Rough figures, taken from calculations and perturbed at random

formula, system, theory, "-2/-3 level, VBM-referenced [eV]"
baddeleyite-type HfO2, V_Hf vacancy paired with a missing O atom, approximate HSE06, 5.32